Properties predicted by machine learning for real and hypothetical materials (not calculations):

- orthorhombic Rh2Zn5Ga in Pbam, Zn_Rh–Rh_Zn double antisite, charge: 0: ML-DFT (r2SCAN) energy to exchange two nearby atoms 0.8 eV
- rhombohedral K3SbTe3Se in R3m: ML-r2SCAN+rVV10 bulk modulus 15 GPa
- In0.1875Al0.25Ga0.5625As0.3125Sb0.6875/In0.1875Al0.5Ga0.3125As0.3125Sb0.6875 heterojunction (substrate: InAs(001)): ML-HSE06 + spin-orbit coupling (remark: this method failed a lab check) hole barrier from the first layer into the second 0.1 eV
- trigonal ZnFeMnF6 in P-31c: ML-r2SCAN+U hole mass 20 m_e
- SrMg5P4 in P-3m1, P vacancy: ML-DD-RSH-CAM (remark: further charges may be stable) transition level above valence band (0/-1) 2.1 eV
- monoclinic NaPO3 in C2/c, at 300 K: ML-DFT (r2SCAN) isotopically pure lattice thermal conductivity 1.6 W/(m K)
- In(101) on Sc-ended ScB2(0001) (aluminium diboride structure): ML-r2SCAN+rVV10 (remark: this method failed a lab check) work of separation 2.4 J/m²
- KNbO3/Ba0.5Ca0.5TiO3 heterojunction (substrate: K0.5Na0.5TaO3(001)): an ML model of a dielectric-dependent hybrid + spin-orbit coupling (remark: this method failed a lab check) electron barrier from the first layer into the second 0.6 eV
- MoSi2–CdS(10-10) interface: ML-r2SCAN with HSE06 band edges (remark: this method failed a lab check) electron barrier 0.2 eV
- Mg2NbN3 in C2/c: ML-hybrid DFT (HSE06) electronic permittivity 6.1
- tetragonal LaRh2Ge2 in P4/nmm: ML-DFT (r2SCAN) shear modulus 46 GPa
- Y3TaPd12 in P4/mmm: ML-DFT (r2SCAN) (remark: without LO-TO splitting) highest zone-center phonon 222 cm-1
- cubic La3ScO6 in Ia-3, at 300 K: ML-DFT (r2SCAN) isotopically pure lattice thermal conductivity 4 W/(m K)
- amorphous Al-Si-O-N (cation ratio Al:Si = 55:45, N/(N+O) = 0.38): ML-DFT (r2SCAN) (remark: a learned potential made the glass) estimated gap with tail states 3.4 eV
- Zn–GaN(10-10) interface: ML-DFT (r2SCAN) interface energy 1.2 J/m²
- orthorhombic CsFTh in Pnma, (101) surface: ML-DFT (r2SCAN) surface energy 0.2 J/m2
- trigonal InSnAsSe in P3m1: ML-r2SCAN+D4 shear modulus 15 GPa
- tetragonal Ho6Nb3Al2ZnAg6 in P4/mmm: ML-DFT (r2SCAN) formation energy -0.2 eV/atom
- amorphous Ag–Ge (73 at.% Ag and 27 at.% Ge): ML-DFT (r2SCAN) (remark: a learned potential made the glass) static dielectric constant 20
- orthorhombic ScTiB2 in Cmcm: ML-DFT (PBEsol) resistivity at 300 K 25 μΩ cm
- Ti2N–In2AsP(001) interface: ML-r2SCAN with HSE06 band edges (remark: this method failed a lab check) electron barrier 0.0 eV
- β-AlGaO3/β-In0.25Ga1.75O3 heterojunction (substrate: β-Al1.5In0.25Ga0.25O3(001)): an ML model of a dielectric-dependent hybrid + spin-orbit coupling (remark: this method failed a lab check) electron barrier from the first layer into the second -1.2 eV
- orthorhombic YWO4 in Cmmm: ML-hybrid DFT (HSE06) estimated band gap 1.7 eV
- amorphous Ta0.58Ti0.35Si0.07Ox: ML-r2SCAN+rVV10 (remark: a learned potential made the glass) formation energy -3.1 eV/atom